Estimates from a network trained on simulations for possibly hypothetical materials

orthorhombic Al1 Au3 Br13 Cd1 In3 (P2<sub>1</sub>2<sub>1</sub>2<sub>1</sub>, No. 19) by ML-HSE06 -> sub-bandgap reflectance 0.119
tetragonal ordered ZnTe<sub>0.5</sub>Se<sub>0.5</sub> (I-42d, No. 122) by ML-r2SCAN -> Debye temp. 254 K